Neural-network predictions for known or invented materials:

Task: estimate the ML-HSE06, on the structure from r2SCAN result for Si3O3N2 in Ima2, orthorhombic.
Answer: electronic permittivity in HSE06 2.8